All values below are estimates from a machine-learned model of what the named method would give, not calculations or measurements. Some random noise has been added.

What does surrogate HSE06 give for the pair binding energy of the Cl_O substitutional defect with a single vanadium interstitial as its nearest neighbour in ZrSiO4 (I41/amd) (remark: all defects neutral)? about -1.0 eV.
With the surrogate r2SCAN+rVV10 functional, the film-substrate work of separation (including relaxation, with the impurity remaining on the surface where it is more stable) for Pd(111) bonded to ZnO(11-20) (wurtzite structure) with 13.8 atoms/nm² of Cl in between (remark: this method failed a lab check: a work of adhesion's change between two substrates) works out to 0.6 J/m2.
Note that the surrogate r2SCAN relaxed film-substrate work of separation for the In(101)-on-YF3(111) (β-YF3 structure) interface carrying 11.8 atoms of H per square nanometre (remark: not checked against measurements) is about 0.1 J/m².
For Cr(110)/Zr-ended 211 MAX-type Zr2SnC(0001) with S at a dose of 9.2e14 cm^-2 between film and substrate (remark: not checked against measurements), surrogate r2SCAN gives the interfacial work of separation (both surfaces relaxed, impurity retained by the one that binds it more strongly) as 2.51 J/m².
